# Values estimated by a neural network for materials that may not exist

When Ba2S3 (space group I41md) is calculated with ML-r2SCAN+rVV10, the electron effective mass along [001] is 3.3 m_e.
We ran ML-r2SCAN+U on orthorhombic LaNiO6RaRu (space group Cmcm) and found that its electron effective mass along [001] is 6.8 m_e.
We ran ML-r2SCAN+rVV10 on hexagonal BaNaSb (space group P-62m) and found that its electron effective mass along [001] is 0.276 m_e.
We ran ML-r2SCAN+U on rhombohedral FeMoO8P2 (space group R3) and found that its electron effective mass along [001] is 18.2 m_e.
When tetragonal O4SbTa (space group I4_1md) is calculated with ML-r2SCAN, the electron effective mass along [001] is 1.87 m_e.
When trigonal BaGa4O8Sr (space group P-3m1) is calculated with ML-r2SCAN, the electron effective mass along [001] is 0.39 m_e.
We ran ML-r2SCAN+rVV10 on MnSb2F12 (space group P4/mbm) and found that its electron effective mass along [001] is 0.67 m_e.
When hexagonal CCa4Ga3O15Re3 (space group P6_3) is calculated with ML-r2SCAN+U, the electron effective mass along [001] is 4.1 m_e.
We ran ML-r2SCAN on Li6Ti2O7 (space group C2/c) and found that its electron effective mass along [001] is 2.46 m_e.
We ran ML-r2SCAN on K5MgZnF9 (space group P4/mnc) and found that its electron effective mass along [001] is 0.61 m_e.
When C4H5N3 (space group Cmc21) is calculated with ML-r2SCAN+rVV10, the electron effective mass along [001] is 2.63 m_e.
We ran ML-r2SCAN on Cd2Ga3O5(OH)3 (space group Cmce) and found that its electron effective mass along [001] is 0.33 m_e.